interface between Cu₃Au(111) and HfO₂(100) (polar orthorhombic hafnia structure) | ML-r2SCAN+rVV10 with HSE06 band edges | electron barrier 1.94 eV
interface between CuPd(110) and LaGaO₃(120) (orthorhombic perovskite type) | ML-r2SCAN+rVV10 with HSE06 band edges | electron barrier 2.79 eV
interface between Tl(0001) and SiC(112̄0) (4H structure) | ML-r2SCAN+rVV10 with HSE06 band edges | electron barrier 1.54 eV
interface between TiAl(101) and Y₂Si₂O₇(110) (thortveitite type) | ML-r2SCAN+rVV10 with HSE06 band edges | electron barrier 1.82 eV
interface between La(001) and YOF(0001) (rhombohedral oxyfluoride type) | ML-r2SCAN+rVV10 with HSE06 band edges | electron barrier 1.38 eV
Cu3Au(111) on Sc2Si2O7(111) (thortveitite structure) | ML-r2SCAN+rVV10 with HSE06 band edges | electron barrier 2.34 eV
interface between K(110) and LaAlO₃(112̄0) (rhombohedral perovskite type) | ML-r2SCAN+rVV10 with HSE06 band edges | electron barrier 0.52 eV
interface between Sn(100) and MgO(110) (rock salt type) | ML-r2SCAN+rVV10 with HSE06 band edges | electron barrier 2.94 eV
interface between K(110) and SrHfO₃(001) (orthorhombic perovskite type) | ML-r2SCAN+rVV10 with HSE06 band edges | electron barrier 1.01 eV
interface between Rh(111) and LiGaO₂(100) (β-NaFeO2 type) | ML-r2SCAN+rVV10 with HSE06 band edges | electron barrier 2.04 eV
Ga(010) on Al2O3(01−12) (corundum structure) | ML-r2SCAN+rVV10 with HSE06 band edges | electron barrier 3.86 eV
K(110) on ThO2(111) (fluorite structure) | ML-r2SCAN+rVV10 with HSE06 band edges | electron barrier 1.07 eV
interface between Cd(0001) and KCl(001) (rock salt type) | ML-r2SCAN+rVV10 with HSE06 band edges | electron barrier 2.77 eV
Sn(100) on AlN(10−10) (wurtzite structure) | ML-r2SCAN+rVV10 with HSE06 band edges | electron barrier 2.64 eV
interface between Rh(111) and In₂O₃(112̄0) (corundum structure) | ML-r2SCAN+rVV10 with HSE06 band edges | electron barrier -0.15 eV
Tl(0001) on CaTiO3(001) (orthorhombic perovskite structure) | ML-r2SCAN+rVV10 with HSE06 band edges | electron barrier 0.26 eV
interface between Zn(0001) and LaOBr(001) (matlockite type) | ML-r2SCAN+rVV10 with HSE06 band edges | electron barrier 1.53 eV
interface between Mo(110) and AlN(112̄0) (wurtzite type) | ML-r2SCAN+rVV10 with HSE06 band edges | electron barrier 2.68 eV
interface between Zn(0001) and SiO₂(0001) (quartz structure) | ML-r2SCAN+rVV10 with HSE06 band edges | electron barrier 2.30 eV
interface between Ni(001) and CaZrO₃(001) (orthorhombic perovskite type) | ML-r2SCAN+rVV10 with HSE06 band edges | electron barrier 1.85 eV
interface between Tl(0001) and Na₂O(111) (antifluorite type) | ML-r2SCAN+rVV10 with HSE06 band edges | electron barrier 1.72 eV
interface between Mo(110) and LaPO₄(010) (monazite type) | ML-r2SCAN+rVV10 with HSE06 band edges | electron barrier 3.05 eV
Cu(111) on ZrO2(210) (polar orthorhombic hafnia structure) | ML-r2SCAN+rVV10 with HSE06 band edges | electron barrier 2.12 eV
interface between Rh(001) and LiNbO₃(112̄0) (lithium niobate type) | ML-r2SCAN+rVV10 with HSE06 band edges | electron barrier 1.40 eV